Compound & Theory & Remark & Work of interfacial separation per unit area [J/m^2] \\
\hline
Sb (0001)/Bi$_{2}$O$_{3}$ (010) & ML-r2SCAN+rVV10 & this method failed a lab check & 0.27 \\